Task: estimate the ML-r²SCAN+rVV10 result for FeNi3(100) on SnO2(100).
Answer: interface dipole -1.4 eV

Task: estimate the ML-r²SCAN+rVV10 result for CaTi2O4(001) on RbSmO2(0001).
Answer: interface dipole 1.3 eV

Q: What does ML-r²SCAN+rVV10 give for LaYO3(110) on GeSb2Te4(0001)?
A: The interface dipole is -1.0 eV.

Q: What does ML-r²SCAN+rVV10 give for Bi(0001) on Mg2V2O7(010)?
A: The interface dipole is -0.5 eV.

Q: What does ML-r²SCAN+rVV10 give for P4/nmm LaOBr(001) on I-42m Zr3GeO8(001), fit 2?
A: The interface dipole is -0.2 eV.

Q: What does ML-r²SCAN+rVV10 give for Ca2PI(10-11) on AlInN2(010) [wurtzite (10-10)], coincidence cell 3?
A: The interface dipole is -0.6 eV.

Task: estimate the ML-r²SCAN+rVV10 result for Ti3Al(10-10) on LuVO4(110).
Answer: interface dipole -1.3 eV

Q: What does ML-r²SCAN+rVV10 give for SrGa4O7(100) on HfSiO4(100)?
A: The interface dipole is -0.2 eV.